# Learned estimates of DFT results for materials that may not exist (not first-principles results)

We ran ML-r²SCAN+rVV10 on a NiZnGa(110) slab [I4/mmm, tetragonal] and found that its work function is 4.66 eV. When amorphous S₅Sb₁₈Te₇₇ is calculated with ML-r²SCAN+rVV10 (remark: a learned potential made the glass), the tensile modulus is 20.2 GPa. We ran ML-r²SCAN+rVV10 with HSE06 band edges on the Cu₃Au(111)/1L-PdSe₂ contact (remark: this method failed a lab check) and found that its Schottky barrier height for electrons is 0.86 eV. We ran ML-HSE06 + spin-orbit coupling on the interface of In₀.₀₆₂₅Al₀.₉₃₇₅As₀.₈₇₅Sb₀.₁₂₅ with Zn₀.₂₅Cd₀.₂₅Mg₀.₅S on Ge(110) (remark: this method failed a lab check) and found that its Ev(first layer) - Ev(second layer) is 2.02 eV. We ran ML-r²SCAN on an Y₄AgS₂(101) slab [I4/mmm, tetragonal] and found that its work function is 2.89 eV. We ran ML-HSE06 on the (001) surface of LiCu(SO4)F [Pnma] (from the bulk band edges) and found that its ionization energy is 8.60 eV. When ErAu on AlN(000-1) is calculated with ML-r²SCAN with HSE06 band edges (remark: this method failed a lab check; 4f levels left out), the Schottky barrier height for electrons is 2.00 eV. When the interface of GaSb with In₀.₄₃₇₅Al₀.₅₆₂₅As on ZnSe(001) is calculated with ML-HSE06 + spin-orbit coupling (remark: this method failed a lab check), the Ev(first layer) - Ev(second layer) is 1.32 eV. We ran ML-r²SCAN on a Sr₂PbTi₄SnO₁₂(100) slab [Imm2, orthorhombic] (from the bulk band edges) and found that its ionization energy is 5.03 eV. We ran an ML model of a dielectric-dependent hybrid + spin-orbit coupling on the interface of SrSn₀.₂₅Ti₀.₇₅O₃ with SrHf₀.₂₅Sn₀.₇₅O₃ on CaZr₀.₇₅Hf₀.₂₅O₃(001) (remark: this method failed a lab check) and found that its Ev(first layer) - Ev(second layer) is 0.76 eV. When Al₃Sc(111)/Mo₅Si₃(101) is calculated with ML-r²SCAN+rVV10 (remark: this method failed a lab check), the reversible work per unit area to separate the interface into two free surfaces is 3.29 J m-2. We ran ML-r²SCAN+rVV10 on two-layer CrB₂Se₆ (remark: this method failed a lab check) and found that its energy per unit area required to separate the layers is 0.321 J m-2.